{"compound": "ordered NaNbSe0.5Te1.5", "space_group": "#156", "method": "ML-r2SCAN", "electron effective mass m* [m_e]": 0.7}
{"compound": "Li2Pb3Br8", "space_group": "#12", "method": "ML-r2SCAN+rVV10", "electron effective mass m* [m_e]": 0.6}
{"compound": "La2ONCl", "space_group": "C2/m", "method": "ML-r2SCAN", "electron effective mass m* [m_e]": 1.5}
{"compound": "LiBaGaAs2", "space_group": "C2/m", "method": "ML-r2SCAN", "electron effective mass m* [m_e]": 0.3}
{"compound": "Ba(SbH3)(BH4)3", "space_group": "#36", "method": "ML-r2SCAN+rVV10", "electron effective mass m* [m_e]": 1.4}
{"compound": "Ni(VO)2(AsO4)2·4H2O", "space_group": "I4/m", "method": "ML-r2SCAN+U", "electron effective mass m* [m_e]": 8}
{"compound": "Y2CrSbO6", "space_group": "#225", "method": "ML-r2SCAN+U", "electron effective mass m* [m_e]": 1.2}
{"compound": "LiBaUN3", "space_group": "#15", "method": "ML-r2SCAN", "electron effective mass m* [m_e]": 4}
{"compound": "Ra3CaSn2O6", "space_group": "#164", "method": "ML-r2SCAN", "electron effective mass m* [m_e]": 0.6}
{"compound": "ordered Cs1.5K1.5IrF6", "space_group": "#14", "method": "ML-r2SCAN", "electron effective mass m* [m_e]": 9}
{"compound": "ZnV2O6", "space_group": "#38", "method": "ML-r2SCAN", "electron effective mass m* [m_e]": 2.2}
{"compound": "BaFeS2", "space_group": "#123", "method": "ML-r2SCAN+U", "electron effective mass m* [m_e]": 0.9}